Machine-learning estimates, not calculations

surrogate r²SCAN+rVV10 gives a NiAl(110)/Li<sub>2</sub>O(111) stack (remark: this method failed a lab check: a work of adhesion's change between two substrates) an ideal work of separation of 0.62 J/m^2. surrogate r²SCAN+rVV10 gives the cubic FeCo(110)/rhombohedral NiS(11-20) interface an ideal work of separation of 3.1 J/m^2. surrogate r²SCAN+rVV10 predicts that the hexagonal GaN(10-10)/trigonal CaSb<sub>2</sub>O<sub>6</sub>(10-12) interface has an ideal work of separation of 1.77 J/m^2. surrogate r²SCAN+rVV10 predicts that the B2 TiTc(111)/fcc Cu(110) interface has an ideal work of separation of 3.9 J/m^2. surrogate r²SCAN+rVV10 predicts that the anti-ThCr2Si2-type Gd<sub>2</sub>BiO<sub>2</sub>(101)/hexagonal CdSe(11-20) interface (remark: this method failed a lab check: work of separation) has an ideal work of separation of 0.53 J/m^2. surrogate r²SCAN+rVV10 predicts that Cmc21 BaZnF4(010) on R-3m RbNdS2(10-14) has an ideal work of separation of 0.66 J/m^2. surrogate r²SCAN+rVV10 gives the cubic NaCl(100)/trigonal HfSe<sub>2</sub>(0001) interface an ideal work of separation of 0.2 J/m^2. surrogate r²SCAN+rVV10 gives Fm-3m NbN(100) on Fm-3m VN(100) an ideal work of separation of 1.97 J/m^2. surrogate r²SCAN+rVV10 gives P63/mcm Ti5Si3(10-10) on I-42m Cu2ZnGeS4(001) (remark: this method failed a lab check: work of separation) an ideal work of separation of 2.93 J/m^2. surrogate r²SCAN+rVV10 gives the rhombohedral HgIn(01-12)/tetragonal W<sub>5</sub>Si<sub>3</sub>(110) interface an ideal work of separation of 2.24 J/m^2. surrogate r²SCAN+rVV10 predicts that the cubic ZrRh<sub>3</sub>(100)/orthorhombic PtGeSe(010) interface (remark: this method failed a lab check: work of separation) has an ideal work of separation of 2.56 J/m^2. surrogate r²SCAN+rVV10 predicts that the hexagonal ScTe(10-13)/trigonal SrZn<sub>2</sub>P<sub>2</sub>(0001) interface (remark: this method failed a lab check: work of separation) has an ideal work of separation of 1.31 J/m^2.